# Approximate values from a learned model for real and hypothetical materials (not simulated directly)

When OSe47Si24(-211) [P1] is calculated with ML-r2SCAN+rVV10, the specific surface energy is 0.16 J m-2.
When Ba9InP11Sb4 [P-4] is calculated with ML-r2SCAN, the isotope-pure κ_ph at T = 300 K, averaged over directions (BTE, r2SCAN) is 0.93 W/(m·K).